* a-Si0.63Al0.25Hf0.12Ox: ML-r2SCAN+rVV10 (remark: a learned potential made the glass) elastic modulus (E) 80 GPa
* a-Si0.48B0.31Zr0.21Ox: ML-r2SCAN+rVV10 (remark: a learned potential made the glass) elastic modulus (E) 57 GPa
* amorphous Se83Ba17 oxynitride with 19% N: ML-r2SCAN+rVV10 (remark: a learned potential made the glass) elastic modulus (E) 34.7 GPa
* amorphous Ga80Zn11Sn9 oxide: ML-r2SCAN+rVV10 (remark: a learned potential made the glass) elastic modulus (E) 117 GPa
* a-P0.46Ba0.29Hf0.25Ox: ML-r2SCAN+rVV10 (remark: a learned potential made the glass) elastic modulus (E) 52.6 GPa
* amorphous Sr55Ta28Al17 oxide: ML-r2SCAN+rVV10 (remark: a learned potential made the glass) elastic modulus (E) 68 GPa
* a-Ga0.74Si0.26Ox: ML-r2SCAN+rVV10 (remark: a learned potential made the glass) elastic modulus (E) 91 GPa
* amorphous Sn55Ti35Fe10 oxide: ML-r2SCAN+rVV10 (remark: a learned potential made the glass) elastic modulus (E) 123 GPa
* a-Si-Ba-Mg-O-N (cation ratio Si:Ba:Mg = 53:35:12, N/(N+O) = 0.35): ML-r2SCAN+rVV10 (remark: a learned potential made the glass) elastic modulus (E) 75 GPa
* a-Zn0.52Si0.21W0.15Nb0.12Ox: ML-r2SCAN+rVV10 (remark: a learned potential made the glass) elastic modulus (E) 67 GPa
* Co–Zr–Al–B metallic glass (69 at.% Co, 16 at.% Zr, 7 at.% Al and 8 at.% B): ML-DFT (r2SCAN) (remark: a learned potential made the glass; the modulus is about 15% above a fully relaxed glass's) elastic modulus (E) 139 GPa
* a-P–Te–Se–S (21 at.% P, 27 at.% Te, 35 at.% Se and 17 at.% S): ML-r2SCAN+rVV10 (remark: a learned potential made the glass) elastic modulus (E) 15.7 GPa
* a-Cr–Zr–H (76 at.% Cr, 17 at.% Zr and 7 at.% H, mass density 2.423 g cm⁻³): ML-r2SCAN+rVV10 (remark: a learned potential made the glass) elastic modulus (E) 122 GPa
* a-Hf-Al-Zr-Si-O-N (cation ratio Hf:Al:Zr:Si = 43:34:17:6, N/(N+O) = 0.74): ML-r2SCAN+rVV10 (remark: a learned potential made the glass) elastic modulus (E) 173 GPa
* amorphous Si96Y4 oxide: ML-r2SCAN+rVV10 (remark: a learned potential made the glass) elastic modulus (E) 68 GPa
* a-Al0.5Ga0.46Mg0.04Ox: ML-r2SCAN+rVV10 (remark: a learned potential made the glass) elastic modulus (E) 134 GPa